Estimates, from a fitted model

For each compound: ML-estimated energy of formation [eV/atom]; ML-estimated volume modulus [gigapascals]
ReNa4NO4: -1.58 41.9
Br5 Na1 Pb2: -1.16 18.0
Ba1 Li1 N1: -0.57 42.6
Br3 Hg1 Rb1: -1.19 19.2
Ga3 Gd1: -0.58 71
Sb3 Te5: -0.12 35.9
Al2FePd: -0.55 153
Ba1 I5 Li3: -1.65 18.0
Br1 Pr1 Te1: -1.93 40.2
K1 Re1 S4: -0.67 16.5
H5 P1: 0.05 3.63
Cu1.83Zn0.17O: -0.63 113
Nb3 P1 Si1: -0.83 196
Br6 Mg1 Rb4: -2.01 14.8
Eu3Cu2: -0.18 24.5
RbEuF4: -3.79 47.5